# Learned estimates of DFT results for possibly hypothetical materials (not simulated directly)

- SrBiO(BO₃) (space group Pnma): ML-r2SCAN average linear thermal expansion coefficient at 300 K 14.0 ×10⁻⁶ K⁻¹
- ScAuGe (space group Pnma): ML-r2SCAN, quasi-harmonic to first order mean linear thermal expansion coefficient at 300 K from r2SCAN 13.1 ×10⁻⁶ K⁻¹
- CsCdScF₆ (space group Imma): ML-r2SCAN, quasi-harmonic to first order mean linear thermal expansion coefficient at 300 K from r2SCAN 12.2 ×10⁻⁶ K⁻¹
- BiZr7W16O64 (space group R3): ML-r2SCAN, quasi-harmonic to first order mean linear thermal expansion coefficient at 300 K from r2SCAN 5.4 ×10⁻⁶ K⁻¹
- AcGaFeBN₄ (space group P1̄): ML-r2SCAN average linear thermal expansion coefficient at 300 K 5.9 ×10⁻⁶ K⁻¹
- Nb2Mg4O9 (space group P-3c1): ML-r2SCAN, quasi-harmonic to first order mean linear thermal expansion coefficient at 300 K from r2SCAN 8.5 ×10⁻⁶ K⁻¹
- Cu6BeSe2 (space group P-4m2): ML-r2SCAN+rVV10 average linear thermal expansion coefficient at 300 K 18.7 ×10⁻⁶ K⁻¹
- BaO (space group Fm3̄m): ML-r2SCAN average linear thermal expansion coefficient at 300 K 15.5 ×10⁻⁶ K⁻¹
- Na₇Sr₈Fe₉ (space group P3̄m1): ML-r2SCAN, quasi-harmonic to first order mean linear thermal expansion coefficient at 300 K from r2SCAN 24.4 ×10⁻⁶ K⁻¹
- Ti₇NbC₈ (space group Fm3̄m): ML-r2SCAN average linear thermal expansion coefficient at 300 K 6.0 ×10⁻⁶ K⁻¹
- TaNbBi2O8 (space group Cm): ML-r2SCAN, quasi-harmonic to first order mean linear thermal expansion coefficient at 300 K from r2SCAN 7.6 ×10⁻⁶ K⁻¹
- LaPtGa (space group P-62m): ML-r2SCAN average linear thermal expansion coefficient at 300 K 13.2 ×10⁻⁶ K⁻¹